amorphous Sr18S75Se7; ML-r²SCAN with HSE06's shift (remark: a learned potential made the glass; this method failed a lab check); predicted optical band gap E<sub>g</sub> from the Tauc plot 2.34 eV
NbRh on AlGaN2(0001); ML-r²SCAN with HSE06 band edges (remark: this method failed a lab check); n-type SBH 1.55 eV